Predictions of a model fitted to DFT (not calculations).

Calculations on C3H9IN6S [P-1, #2] with ML-r²SCAN+rVV10 yield a hole eff. mass of 7.5 m₀.
With ML-r²SCAN+rVV10, we obtain for Be(0001) on B-ended TiB2(0001) (aluminium diboride structure) (remark: this method failed a lab check) a W_sep of 3.86 J m⁻².
With ML-r2SCAN, we obtain for the neutral manganese vacancy (VMn) in Ca2Mn3Si [R-3m, #166] (Mn-rich regime) an energy of formation of 0.96 eV.
With ML-r²SCAN with HSE06 band edges, we obtain for an oxygen dopant on a nitrogen site (ON) in Ca4TiN4 [P-1, #2] (at the allowed chemical potentials that minimize its formation energy) (remark: further charges may be stable) a defect formation energy E^f for a mid-gap Fermi level of -0.36 eV.